Calculated results with some random noise added

At the approximate hybrid DFT (HSE06) level, the (F_O + Cl_O) complex in β-Ga₂O₃ shows a binding energy (positive if they attract) (between neutral defects) of -0.42 eV.
According to approximate hybrid DFT (HSE06), Ta on W's site next to a vacancy of Se in 2H-WSe2 [P63/mmc] has a binding energy (positive if they attract) (between neutral defects) of -0.53 eV.
At the approximate hybrid DFT (HSE06) level, Ga on Si's site next to P on C's site in 4H-SiC [P63mc] shows a binding energy (positive if they attract) (between neutral defects) of 2.95 eV.
At the approximate hybrid DFT (HSE06) level, the (Y_La + Sr_La) complex in hexagonal La₂O₃ (remark: the host may rearrange around Sr_La–Y_La(+1)) shows a binding energy (positive if they attract) (Sr_La(0) + Y_La(+1) → Sr_La–Y_La(+1)) of 0.22 eV.
According to approximate hybrid DFT (HSE06), the (Hf_Y + Hf_Y) complex in C-type O₃Y₂ has a binding energy (positive if they attract) (between neutral defects) of 0.08 eV.
According to approximate hybrid DFT (HSE06), the (N_O + F_O) complex in α-Al₂O₃ has a binding energy (positive if they attract) (F_O(+1) + N_O(+2) → F_O–N_O(+3)) of -0.65 eV.
According to approximate hybrid DFT (HSE06), the (F_O + Al_Ti) complex in tetragonal O₃SrTi [I4/mcm] (remark: sensitive to the host's soft mode; the perfect host can distort, which the reference lacks) has a binding energy (positive if they attract) (Al_Ti(-1) + F_O(+1) → Al_Ti–F_O(0)) of -0.08 eV.
At the approximate hybrid DFT (HSE06) level, the (Ge_Si + C_Si) complex in diamond cubic Si shows a binding energy (positive if they attract) (Fermi level at mid-gap) of -0.35 eV.
According to approximate hybrid DFT (HSE06), the (Nᵢ + Sn_Hf) complex in baddeleyite-type HfO₂ (remark: N_i can rearrange into a lower defect) has a binding energy (positive if they attract) (between neutral defects) of -0.52 eV.
According to approximate hybrid DFT (HSE06), the (Si_Ga + Fe_Ga) complex in wurtzite GaN has a binding energy (positive if they attract) (Fe_Ga(0) + Si_Ga(+1) → Fe_Ga–Si_Ga(+1)) of -0.34 eV.
According to approximate hybrid DFT (HSE06), Al on Ti's site next to Y on Ti's site in anatase TiO2 [I41/amd] (remark: the host may rearrange around Y_Ti(+1)) has a binding energy (positive if they attract) (Al_Ti(-1) + Y_Ti(+1) → Al_Ti–Y_Ti(0)) of 0.42 eV.
According to approximate hybrid DFT (HSE06), Hf on Ge's site next to Si on Ge's site in α-quartz GeO2 [P3121] has a binding energy (positive if they attract) (between neutral defects) of 0.29 eV.
According to approximate hybrid DFT (HSE06), the (Hᵢ + In_Zn) complex in wurtzite OZn has a binding energy (positive if they attract) (In_Zn(+1) + H_i(+1) + 2 e⁻ → In_Zn–H_i(0)) of -0.34 eV.
According to approximate hybrid DFT (HSE06), Na on Zn's site next to interstitial H in zinc-blende ZnS [F-43m] has a binding energy (positive if they attract) (Fermi level at the valence band's top) of 0.99 eV.
At the approximate hybrid DFT (HSE06) level, the (Hᵢ + Al_Zn) complex in zinc-blende SeZn shows a binding energy (positive if they attract) (between neutral defects) of 2.66 eV.
At the approximate hybrid DFT (HSE06) level, the (Oᵢ + W_Hf) complex in HfO₄Zr [Pc] (modeled as an ordered alloy) (remark: W_Hf–O_i(-6) may not be converged; some electrons of W_Hf–O_i(-6) may be the host's own; some electrons of W_Hf(-4) may be the host's own) shows a binding energy (positive if they attract) (W_Hf(-4) + O_i(-2) → W_Hf–O_i(-6)) of 0.46 eV.
At the approximate hybrid DFT (HSE06) level, B on Ge's site next to In on Ge's site in diamond-cubic Ge [Fd-3m] shows a binding energy (positive if they attract) (B_Ge(-1) + In_Ge(-1) → B_Ge–In_Ge(-2)) of -0.35 eV.
According to approximate hybrid DFT (HSE06), F on O's site next to F on O's site in MgO [Fm-3m] has a binding energy (positive if they attract) (between neutral defects) of 0.53 eV.
According to approximate hybrid DFT (HSE06), the (W_In + N_O) complex in GaInO₄Zn [P2/m] (modeled as an ordered alloy) (remark: N_O–W_In(+7) has rearranged away from the named sites; N_O–W_In(+7) may not be converged; N_O(+4) may not be converged; W_In(+3) may not be converged) has a binding energy (positive if they attract) (N_O(+4) + W_In(+3) → N_O–W_In(+7)) of -2.79 eV.
According to approximate hybrid DFT (HSE06), the (Cd_In + Be_In) complex in zinc-blende InP has a binding energy (positive if they attract) (Fermi level at mid-gap) of 0.02 eV.
At the approximate hybrid DFT (HSE06) level, Be on Al's site next to C on As's site in zinc-blende AlAs [F-43m] (remark: Be_Al–C_As(0) may not be converged) shows a binding energy (positive if they attract) (Fermi level at the valence band's top) of -0.11 eV.
At the approximate hybrid DFT (HSE06) level, the (S_P + S_P) complex in zinc-blende GaP (remark: the host may rearrange around S_P–S_P(0)) shows a binding energy (positive if they attract) (between neutral defects) of 1.49 eV.
According to approximate hybrid DFT (HSE06), the (Hf_Si + Ge_Si) complex in α-quartz O₂Si [P3₂21] has a binding energy (positive if they attract) (between neutral defects) of -0.04 eV.
At the approximate hybrid DFT (HSE06) level, O on N's site next to Zn on Al's site in wurtzite AlN [P63mc] shows a binding energy (positive if they attract) (O_N(+1) + Zn_Al(0) → O_N–Zn_Al(+1)) of 0.4 eV.